# ML estimates for real and hypothetical materials

Calculations on ZrIr3 (110) on AlNbO4 (001) with ML-r2SCAN+rVV10 with HSE06 band edges (remark: this method failed a lab check) yield an Ec − EF at the interface of 0.92 eV.
Calculations on the junction between PbTiO3 and BaSnO3 (substrate: Ba0.5Ca0.5Zr0.5Hf0.5O3(001)) with an ML model of a dielectric-dependent hybrid + spin-orbit coupling (remark: this method failed a lab check) yield a hole barrier from the first layer into the second layer of 1.54 eV.
Calculations on TiSi2 (111) (Fddd) on RbLaS2 (0001) with ML-r2SCAN+rVV10 with HSE06 band edges (remark: this method failed a lab check) yield an Ec − EF at the interface of 3.17 eV.
With ML-rev-vdW-DF2, we obtain for monoclinic InSb7(AsO4)8 (Cm) a predicted VBM–CBM gap of 2.51 eV.
With ML-DFT-HSE06, we obtain for SrCdB4O8 (P63mc) an electronic dielectric constant of 2.92.
With ML-DFT-r2SCAN, we obtain for the Al2O3–crystalline WZr interface (remark: a learned potential made the glass; this method failed a lab check) a gate electrode EWF of 3.77 eV.
Calculations on Mg_Na in triclinic NaAuH3 (P-1) with ML-DFT-HSE06 (remark: further charges may be stable) yield a (0/1+) CTL above the VBM of 2.44 eV.
Calculations on EuAsO2Cl (P21/m) with ML-r2SCAN+U and HSE06 yield a static dielectric constant of 10.5.
Calculations on LaGeRuS6 (Ibca) with ML-DFT-r2SCAN (remark: without LO-TO splitting) yield a top zone-centre optical mode of 438 cm⁻¹.
Calculations on a film of Pt3Sn on AlGaAs2 (110) with ML-r2SCAN with HSE06 band edges (remark: this method failed a lab check) yield an Ec − EF at the interface of 0.91 eV.
With ML-DFT-HSE06, we obtain for triclinic SrCa2Si3O9 (P-1) an electronic dielectric constant of 2.71.
With ML-DFT-HSE06, we obtain for W_Ta in cubic Ag3TaS4 (P-43m) (remark: further charges may be stable) a (0/1+) CTL above the VBM of 1.18 eV.
With ML-r2SCAN with hybrid band edges, we obtain for amorphous Mg0.6Zr0.4O1.4 on 4H-SiC (remark: a learned potential made the glass; this method failed a lab check) a conduction band offset (CBO, the insulator relative to the semiconductor) of 0.46 eV.
Calculations on monoclinic Y(OH)2F (P21/m) with ML-r2SCAN and HSE06 yield an electronic dielectric constant of 2.78.
Calculations on monoclinic LiInGa2O4 (Cc) with ML-r2SCAN+rVV10 yield a predicted VBM–CBM gap of 2.07 eV.
With ML-r2SCAN+rVV10 with HSE06 band edges, we obtain for Zr3Ge (110) on CrN (100) (remark: this method failed a lab check) an Ec − EF at the interface of 0.43 eV.